Estimated by a model fitted to DFT

## β-Ga2O3, As_O-O_Ga complex
estimated HSE06 results
binding energy (positive if they attract) (between neutral defects): 3.28 eV

## hexagonal GaN, Ge-on-Ga substitution in the first coordination shell of Sr on the Ga sublattice
ML-HSE06 results
binding energy of the complex formed via Ge_Ga(+1) + Sr_Ga(-1) → Ge_Ga–Sr_Ga(0): 0.55 eV

## monoclinic HfO2, N atom occupying an O site beside Lu substituting for Hf
ML-predicted HSE06 results
fixed-charge binding energy for Lu_Hf(-1) + N_O(-1) → Lu_Hf–N_O(-2): -0.42 eV

## 3C-GaP, interstitial H paired with Ag on the Ga sublattice at nearest-neighbour distance
surrogate HSE06 results
charge-conserving binding energy for Ag_Ga(-2) + H_i(+1) → Ag_Ga–H_i(-1): 1.56 eV

## α-quartz SiO2, N_O-Sr_Si complex
surrogate HSE06 results
binding energy at E_F = the valence band's top: 3.19 eV

## wurtzite ZnO, one Li atom in an interstitial position directly beside Li at an interstitial site
ML-HSE06 results
binding energy for E_F pinned at the valence band's top: -0.32 eV

## sinoite (Si2N2O), C_N-Ca_Si pair
ML-estimated HSE06 results
complex binding energy for total charge -2: -0.13 eV

## zinc-blende ZnSe, first-neighbour pair formed by Si substituting for Zn and a vacancy left by a missing Zn atom
ML-predicted HSE06 results
E_B (neutral): 4.44 eV

## wurtzite AlN, interstitial Na immediately neighbouring the Al vacancy
estimated HSE06 results
binding energy evaluated at the valence band's top: 0.34 eV

## α-Al2O3, Ag_Al-F_O complex
ML-predicted HSE06 results
pair binding energy at total charge 0: 1.12 eV

## hexagonal La2O3, single N atom replacing O directly beside the Ge_La substitutional defect
ML-predicted HSE06 results
neutral-state association energy: 2.66 eV

## bulk hexagonal BN, C_B-Ta_B complex
ML-HSE06 results
pair binding energy (C_B(0) + Ta_B(-2) → C_B–Ta_B(-2)): 1.31 eV

## zircon, ZrSiO4, Sc_Zr-V_Si complex
estimated HSE06 results
binding energy in the neutral charge state: 0.81 eV

## bulk 2H-MoS2, Al on Mo's site next to As on S's site
estimated HSE06 results
binding energy of the pair in charge state -2: 0.04 eV

## 4H-SiC (P63mc), one F atom in an interstitial position and a single Mg atom replacing Si side by side
estimated HSE06 results
binding energy (Fermi level at mid-gap): 0.91 eV

## bixbyite In2O3 (Ia-3), substitutional La on the In sublattice paired with substitutional Ni on the In sublattice
ML-predicted HSE06 results
binding energy (positive if they attract) (La_In(0) + Ni_In(0) → La_In–Ni_In(0)): 0.28 eV

## monoclinic ZrO2 (P21/c), nearest-neighbour pair of one Fe atom in place of a host Zr atom and Al substituting for Zr
ML-predicted HSE06 results
energy lowering upon pairing, Al_Zr(-1) + Fe_Zr(+1) → Al_Zr–Fe_Zr(0): 0.57 eV

## diamond cubic Si (Fd-3m), P on Si's site next to interstitial Mn
estimated HSE06 results
Fermi-level-dependent binding energy at mid-gap: -0.28 eV

## bulk 2H-WS2, Be_W-Hf_W pair
surrogate HSE06 results
pair binding energy at total charge -2: 0.54 eV

## rhombohedral perovskite LaAlO3, nearest-neighbor pair of Li in place of one Al atom and Hf on the Al site
ML-predicted HSE06 results
binding energy (positive if they attract) (between neutral defects): 4.83 eV

## cubic diamond (C), Mg_C substitutional defect in the first coordination shell of interstitial Fe
estimated HSE06 results
binding energy for Mg_C(0) + Fe_i(+1) → Mg_C–Fe_i(+1): 3.9 eV

## CaF2 (Fm-3m), complex of beryllium at a calcium site and cadmium on the calcium site
surrogate HSE06 results
neutral binding energy: 0.35 eV

## anatase TiO2 (I41/amd), one K atom in an interstitial position and W substituting for Ti on neighbouring sites
ML-predicted HSE06 results
binding energy for W_Ti(+2) + K_i(+1) → W_Ti–K_i(+3): -0.13 eV

## HfZrO4 (Pc), Si at a Hf site beside substitutional Ge on the Zr sublattice, an ordered alloy
ML-HSE06 results
reaction energy gain for Ge_Zr(0) + Si_Hf(+1) → Ge_Zr–Si_Hf(+1): 0.53 eV

## zinc-blende GaAs, one H atom in an interstitial position next to substitutional Be on the Ga site
ML-HSE06 results
binding energy (positive if they attract) (Be_Ga(-1) + H_i(+1) → Be_Ga–H_i(0)): 0.74 eV

## bixbyite Sc2O3, first-neighbour pair formed by Hf substituting for Sc and the Sc monovacancy
surrogate HSE06 results
E_B (neutral): 3.81 eV

## cubic GaSb, nearest-neighbor pair of substitutional Te on the Sb sublattice and a Mo atom occupying a Ga site
surrogate HSE06 results
energy lowering upon pairing, Mo_Ga(+1) + Te_Sb(+1) → Mo_Ga–Te_Sb(+2): -0.06 eV

## zinc-blende InP, B on In's site next to a vacancy of In
estimated HSE06 results
binding energy (positive if they attract) (B_In(0) + v_In(0) → B_In–v_In(0)): 0.16 eV

## B3 AlAs, nearest-neighbour pair of Re occupying one Al site and one Ge atom in place of a host Al atom
surrogate HSE06 results
reaction energy gain for Ge_Al(+1) + Re_Al(-1) → Ge_Al–Re_Al(0): 0.37 eV

## zinc blende ZnTe, manganese interstitial complexed with a vanadium interstitial
surrogate HSE results
binding energy (positive if they attract) (Mn_i(0) + vanadium_i(+1) → Mn_i–vanadium_i(+1)): 0.59 eV

## zinc-blende CdTe (F-43m), nitrogen atom at an interstitial site beside a fluorine interstitial
ML-HSE06 results
neutral binding energy: 1 eV

## wurtzite BeO (P63mc), nearest-neighbor pair of interstitial O and a Mg_Be substitution
surrogate HSE06 results
energy released by the reaction Mg_Be(0) + O_i(-2) → Mg_Be–O_i(-2): 1.05 eV